## film of SrF$_{2}$(111) on ilmenite-type CaSnO$_{3}$(0001)
ML-r2SCAN+rVV10 results
interfacial dipole: 1.22 eV

## R-3m RbHoSe2(0001) on P63mc GaN(11-20)
ML-r2SCAN+rVV10 results
interfacial dipole: -2.01 eV

## Fm-3m SrF2(111) on I41/a AgTcO4(001)
ML-r2SCAN+rVV10 results
interfacial dipole: -0.54 eV

## film of Y$_{3}$Al$_{5}$O$_{12}$(110) on KZnF$_{3}$(110)
ML-r2SCAN+rVV10 results
interfacial dipole: -1.07 eV